The following values are all machine-learning estimates of the named functional's results, rather than calculations or measurements. Some random noise has been added.

[surrogate r2SCAN] The segregation energy (energy change on moving the dopant from inside the semiconductor to its most stable interface site) for S at an interstitial site at the Si(110) face beneath a layer of Be (remark: an idealized interface) is about -2.13 eV.
The segregation energy (best interface site versus semiconductor bulk, negative values favour pile-up) that surrogate r2SCAN assigns to an interface between AuCu and Si(001) containing an extra O atom between lattice sites (remark: an idealized interface) is about 0.0 eV.
When the Zr2Cu (relaxed from COD 1524981)/Si(111) interface with N on the Si sublattice (remark: an idealized interface) is treated with surrogate r2SCAN, the segregation energy is -2.4 eV.
Going by surrogate r2SCAN, the best-site segregation energy (interface minus semiconductor interior) for O at an interstitial site in the interfacial region of Nb2Se (relaxed from COD 2106860)/Si(001) (remark: an idealized interface) should be -1.53 eV.
System: the S interstitial at the interface of Si(111) with an overlayer of K (remark: an idealized interface); functional: surrogate r2SCAN; minimum segregation energy (interface minus semiconductor interior, at the most favourable site): -5.04 eV.
The table lists the surrogate r2SCAN dopant segregation energy (best interface site relative to the semiconductor interior, negative if the interface is preferred) for a substitutional Te atom in the interfacial region of LaSi (FeB type)/Ge(110) (remark: an idealized interface) as about -2.7 eV.
In the case of the Mo3Ge/Ge(001) interface with Be at a site normally held by Ge (remark: an idealized interface), the interface segregation energy from surrogate r2SCAN is about -0.61 eV.
Based on surrogate r2SCAN, the interfacial dopant segregation energy for a single Ag interstitial at the NbGe2/SiGe(110) interface (remark: an idealized interface) is estimated at about -2.0 eV.
The table lists the surrogate r2SCAN segregation energy (best interface site versus semiconductor bulk, negative values favour pile-up) for the N interstitial where NiSi meets Ge(110) (remark: an idealized interface) as -1.60 eV.
